Predictions of a model fitted to DFT for known or invented materials (not first-principles results).

crystal; space group; method; estimated band gap [eV]
NOClF4; I4cm; ML-r2SCAN+rVV10; 2.23